Approximate values from a learned model for materials that may not exist (not calculations):

- Ba<sub>0.5</sub>Sr<sub>0.5</sub>Hf<sub>0.25</sub>Ti<sub>0.75</sub>O<sub>3</sub>/BaZr<sub>0.5</sub>Ti<sub>0.5</sub>O<sub>3</sub> heterostructure, pseudomorphic on Sr<sub>0.5</sub>Pb<sub>0.5</sub>Zr<sub>0.25</sub>Ge<sub>0.75</sub>O<sub>3</sub>(001): an ML model of a dielectric-dependent hybrid with spin–orbit coupling (remark: this method failed a lab check) VBM of the first layer relative to the second layer 0.19 eV
- KTaO<sub>3</sub>/Y<sub>0.5</sub>Bi<sub>0.5</sub>ScO<sub>3</sub> heterostructure, pseudomorphic on K<sub>0.5</sub>Na<sub>0.5</sub>Ta<sub>0.5</sub>Nb<sub>0.5</sub>O<sub>3</sub>(001): an ML model of a dielectric-dependent hybrid with spin–orbit coupling (remark: this method failed a lab check) VBM of the first layer relative to the second layer -1.07 eV
- NaTaO<sub>3</sub>/KTaO<sub>3</sub> heterostructure, pseudomorphic on GdScO<sub>3</sub>(001): an ML model of a dielectric-dependent hybrid with spin–orbit coupling (remark: this method failed a lab check) VBM of the first layer relative to the second layer 0.00 eV
- PbTiO3/SrGeO3 on PbSnO3(001): an ML model of a dielectric-dependent hybrid with spin–orbit coupling (remark: this method failed a lab check) VBM of the first layer relative to the second layer 0.88 eV
- YScO<sub>3</sub>/La<sub>0.5</sub>Bi<sub>0.5</sub>GaO<sub>3</sub> heterostructure, pseudomorphic on GdScO<sub>3</sub>(001): an ML model of a dielectric-dependent hybrid with spin–orbit coupling (remark: this method failed a lab check) VBM of the first layer relative to the second layer -0.60 eV
- PbSn<sub>0.5</sub>Ti<sub>0.5</sub>O<sub>3</sub>/CaHfO<sub>3</sub> heterostructure, pseudomorphic on LaScO<sub>3</sub>(001): an ML model of a dielectric-dependent hybrid with spin–orbit coupling (remark: this method failed a lab check) VBM of the first layer relative to the second layer 1.10 eV
- SrSnO<sub>3</sub>/NaSbO<sub>3</sub> heterostructure, pseudomorphic on KTaO<sub>3</sub>(001): an ML model of a dielectric-dependent hybrid with spin–orbit coupling (remark: this method failed a lab check) VBM of the first layer relative to the second layer -0.04 eV
- PbZr0.5Ti0.5O3/PbHf0.25Sn0.75O3 on SrZr0.75Sn0.25O3(001): an ML model of a dielectric-dependent hybrid with spin–orbit coupling (remark: this method failed a lab check) VBM of the first layer relative to the second layer 0.28 eV
- PbZr<sub>0.75</sub>Ti<sub>0.25</sub>O<sub>3</sub>/Ba<sub>0.5</sub>Ca<sub>0.5</sub>Zr<sub>0.25</sub>Hf<sub>0.75</sub>O<sub>3</sub> heterostructure, pseudomorphic on CaSnO<sub>3</sub>(001): an ML model of a dielectric-dependent hybrid with spin–orbit coupling (remark: this method failed a lab check) VBM of the first layer relative to the second layer 1.40 eV
- β-Al<sub>0.75</sub>In<sub>0.5</sub>Ga<sub>0.75</sub>O<sub>3</sub>/β-(Al<sub>0.375</sub>Ga<sub>0.625</sub>)<sub>2</sub>O<sub>3</sub> heterostructure, pseudomorphic on β-Al<sub>0.75</sub>In<sub>0.5</sub>Ga<sub>0.75</sub>O<sub>3</sub>(010): an ML model of a dielectric-dependent hybrid with spin–orbit coupling (remark: this method failed a lab check) VBM of the first layer relative to the second layer -0.04 eV
- BaSn<sub>0.5</sub>Ge<sub>0.5</sub>O<sub>3</sub>/BaTi<sub>0.25</sub>Ge<sub>0.75</sub>O<sub>3</sub> heterostructure, pseudomorphic on PbHf<sub>0.25</sub>Sn<sub>0.75</sub>O<sub>3</sub>(001): an ML model of a dielectric-dependent hybrid with spin–orbit coupling (remark: this method failed a lab check) VBM of the first layer relative to the second layer -0.24 eV
- β-In0.5Ga1.5O3/β-Al0.5Ga1.5O3 on β-Al0.5In0.25Ga1.25O3(010): an ML model of a dielectric-dependent hybrid with spin–orbit coupling (remark: this method failed a lab check) VBM of the first layer relative to the second layer -0.03 eV
- KNbO<sub>3</sub>/PbSnO<sub>3</sub> heterostructure, pseudomorphic on CaTiO<sub>3</sub>(001): an ML model of a dielectric-dependent hybrid with spin–orbit coupling (remark: this method failed a lab check) VBM of the first layer relative to the second layer -0.68 eV
- La<sub>0.5</sub>Bi<sub>0.5</sub>InO<sub>3</sub>/CaZrO<sub>3</sub> heterostructure, pseudomorphic on SrTiO<sub>3</sub>(001): an ML model of a dielectric-dependent hybrid with spin–orbit coupling (remark: this method failed a lab check) VBM of the first layer relative to the second layer 1.19 eV
- β-AlGaO<sub>3</sub>/β-Al<sub>0.75</sub>In<sub>0.5</sub>Ga<sub>0.75</sub>O<sub>3</sub> heterostructure, pseudomorphic on β-Al<sub>0.5</sub>In<sub>0.25</sub>Ga<sub>1.25</sub>O<sub>3</sub>(001): an ML model of a dielectric-dependent hybrid with spin–orbit coupling (remark: this method failed a lab check) VBM of the first layer relative to the second layer -0.21 eV
- β-(In<sub>0.125</sub>Ga<sub>0.875</sub>)<sub>2</sub>O<sub>3</sub>/β-(Al<sub>0.75</sub>In<sub>0.25</sub>)<sub>2</sub>O<sub>3</sub> heterostructure, pseudomorphic on β-Ga<sub>2</sub>O<sub>3</sub>(001): an ML model of a dielectric-dependent hybrid with spin–orbit coupling (remark: this method failed a lab check) VBM of the first layer relative to the second layer 0.28 eV
- β-Al<sub>0.25</sub>In<sub>0.5</sub>Ga<sub>1.25</sub>O<sub>3</sub>/β-Al<sub>0.75</sub>In<sub>0.5</sub>Ga<sub>0.75</sub>O<sub>3</sub> heterostructure, pseudomorphic on β-Ga<sub>2</sub>O<sub>3</sub>(010): an ML model of a dielectric-dependent hybrid with spin–orbit coupling (remark: this method failed a lab check) VBM of the first layer relative to the second layer 0.10 eV
- LaScO3/CaZr0.5Ti0.5O3 on Ba0.5Ca0.5HfO3(001): an ML model of a dielectric-dependent hybrid with spin–orbit coupling (remark: this method failed a lab check) VBM of the first layer relative to the second layer 0.14 eV
- SrHfO<sub>3</sub>/LaScO<sub>3</sub> heterostructure, pseudomorphic on BaSn<sub>0.5</sub>Ge<sub>0.5</sub>O<sub>3</sub>(001): an ML model of a dielectric-dependent hybrid with spin–orbit coupling (remark: this method failed a lab check) VBM of the first layer relative to the second layer -0.52 eV
- β-Al1.5In0.5O3/β-AlGaO3 on β-Al0.5Ga1.5O3(001): an ML model of a dielectric-dependent hybrid with spin–orbit coupling (remark: this method failed a lab check) VBM of the first layer relative to the second layer -0.07 eV
- β-Ga<sub>2</sub>O<sub>3</sub>/β-(Al<sub>0.625</sub>Ga<sub>0.375</sub>)<sub>2</sub>O<sub>3</sub> heterostructure, pseudomorphic on β-Ga<sub>2</sub>O<sub>3</sub>(001): an ML model of a dielectric-dependent hybrid with spin–orbit coupling (remark: this method failed a lab check) VBM of the first layer relative to the second layer 0.19 eV
- PbSn<sub>0.75</sub>Ti<sub>0.25</sub>O<sub>3</sub>/KSbO<sub>3</sub> heterostructure, pseudomorphic on KTaO<sub>3</sub>(001): an ML model of a dielectric-dependent hybrid with spin–orbit coupling (remark: this method failed a lab check) VBM of the first layer relative to the second layer 0.97 eV
- KTa<sub>0.25</sub>Sb<sub>0.75</sub>O<sub>3</sub>/SrZr<sub>0.25</sub>Sn<sub>0.75</sub>O<sub>3</sub> heterostructure, pseudomorphic on PbHfO<sub>3</sub>(001): an ML model of a dielectric-dependent hybrid with spin–orbit coupling (remark: this method failed a lab check) VBM of the first layer relative to the second layer 0.30 eV
- NaSbO<sub>3</sub>/SrZr<sub>0.5</sub>Sn<sub>0.5</sub>O<sub>3</sub> heterostructure, pseudomorphic on LaGaO<sub>3</sub>(001): an ML model of a dielectric-dependent hybrid with spin–orbit coupling (remark: this method failed a lab check) VBM of the first layer relative to the second layer -0.27 eV
- β-Al<sub>1.25</sub>In<sub>0.25</sub>Ga<sub>0.5</sub>O<sub>3</sub>/β-Al<sub>1.5</sub>In<sub>0.25</sub>Ga<sub>0.25</sub>O<sub>3</sub> heterostructure, pseudomorphic on β-Ga<sub>2</sub>O<sub>3</sub>(−201): an ML model of a dielectric-dependent hybrid with spin–orbit coupling (remark: this method failed a lab check) VBM of the first layer relative to the second layer 0.06 eV
- LaAlO3/LaAl0.5In0.5O3 on BaTiO3(001): an ML model of a dielectric-dependent hybrid with spin–orbit coupling (remark: this method failed a lab check) VBM of the first layer relative to the second layer 0.23 eV
- β-Al<sub>0.25</sub>In<sub>0.25</sub>Ga<sub>1.5</sub>O<sub>3</sub>/β-(In<sub>0.125</sub>Ga<sub>0.875</sub>)<sub>2</sub>O<sub>3</sub> heterostructure, pseudomorphic on β-Al<sub>0.5</sub>In<sub>0.25</sub>Ga<sub>1.25</sub>O<sub>3</sub>(010): an ML model of a dielectric-dependent hybrid with spin–orbit coupling (remark: this method failed a lab check) VBM of the first layer relative to the second layer 0.05 eV
- SrSnO<sub>3</sub>/Ba<sub>0.5</sub>Sr<sub>0.5</sub>HfO<sub>3</sub> heterostructure, pseudomorphic on La<sub>0.5</sub>Bi<sub>0.5</sub>Al<sub>0.5</sub>Sc<sub>0.5</sub>O<sub>3</sub>(001): an ML model of a dielectric-dependent hybrid with spin–orbit coupling (remark: this method failed a lab check) VBM of the first layer relative to the second layer -0.35 eV
- Ba<sub>0.5</sub>Sr<sub>0.5</sub>HfO<sub>3</sub>/LaInO<sub>3</sub> heterostructure, pseudomorphic on PrScO<sub>3</sub>(001): an ML model of a dielectric-dependent hybrid with spin–orbit coupling (remark: this method failed a lab check) VBM of the first layer relative to the second layer -0.64 eV
- PbTi<sub>0.25</sub>Ge<sub>0.75</sub>O<sub>3</sub>/BaTiO<sub>3</sub> heterostructure, pseudomorphic on LSAT(001): an ML model of a dielectric-dependent hybrid with spin–orbit coupling (remark: this method failed a lab check) VBM of the first layer relative to the second layer 0.66 eV
- SrSnO<sub>3</sub>/CaZrO<sub>3</sub> heterostructure, pseudomorphic on SrTiO<sub>3</sub>(001): an ML model of a dielectric-dependent hybrid with spin–orbit coupling (remark: this method failed a lab check) VBM of the first layer relative to the second layer -0.37 eV
- SrZr<sub>0.75</sub>Hf<sub>0.25</sub>O<sub>3</sub>/Sr<sub>0.5</sub>Ca<sub>0.5</sub>ZrO<sub>3</sub> heterostructure, pseudomorphic on SrTiO<sub>3</sub>(001): an ML model of a dielectric-dependent hybrid with spin–orbit coupling (remark: this method failed a lab check) VBM of the first layer relative to the second layer 0.02 eV